Estimates for ideal, clean interfaces

Q: What does estimated r2SCAN+rVV10 give for R-3m NaErS2(10-14) on P42/mmc PtS(101)?
A: The work of separation W_sep is 0.8 J/m².

Q: What does estimated r2SCAN+rVV10 give for tetragonal HgI2(001)/tetragonal Sr4As2O(001)?
A: The work of separation W_sep is 0.7 J/m².

Q: What does estimated r2SCAN+rVV10 give for tetragonal CoSn2(101)/orthorhombic Cs2S3(110) (remark: this method failed a lab check: work of separation)?
A: The work of separation W_sep is 0.4 J/m².

Q: What does estimated r2SCAN+rVV10 give for antiferroelectric PbZrO3(001)/rhombohedral CuGaO2(01-12)?
A: The work of separation W_sep is 1.7 J/m².